Predictions of a model fitted to DFT (not first-principles results)

[ML-r²SCAN+rVV10] TiAl(101)/HfO2(210) (polar orthorhombic hafnia type) (remark: this method failed a lab check): separation work = 1.67 J/m2
[ML-r²SCAN+rVV10] Pd(001)/K-terminated cubic perovskite-structured KMgF3(001) (remark: this method failed a lab check): separation work = 0.43 J/m2
[ML-r²SCAN+rVV10] TiAl(101)/rock salt-structured NbN(110) (remark: this method failed a lab check): separation work = 3.72 J/m2
[ML-r²SCAN+rVV10] Co(0001)/SiO2(101) (α-cristobalite type) (remark: this method failed a lab check): separation work = 0.33 J/m2
[ML-r²SCAN+rVV10] Y(0001)/orthorhombic perovskite-structured LaInO3(100) (remark: this method failed a lab check): separation work = 3.60 J/m2
[ML-r²SCAN+rVV10] Re(0001)/rutile-structured OsO2(110) (remark: this method failed a lab check): separation work = 3.07 J/m2
[ML-r²SCAN+rVV10] CuAu(101)/baryte-structured BaSO4(100) (remark: this method failed a lab check): separation work = 0.47 J/m2
[ML-r²SCAN+rVV10] NiAl(110)/δ-MoN-structured MoN(10−10) (remark: this method failed a lab check): separation work = 2.35 J/m2
[ML-r²SCAN+rVV10] Cr(110)/K-terminated cubic perovskite-structured KMgF3(001) (remark: this method failed a lab check): separation work = 0.29 J/m2
[ML-r²SCAN+rVV10] Bi(0001) on Na2O(110) (antifluorite structure) (remark: this method failed a lab check): separation work = 0.56 J/m2
[ML-r²SCAN+rVV10] Mo(110)/V-terminated 211 MAX-structured V2AlC(0001) (remark: this method failed a lab check): separation work = 5.66 J/m2
[ML-r²SCAN+rVV10] Ca(111)/C40-structured NbSi2(0001) (remark: this method failed a lab check): separation work = 2.06 J/m2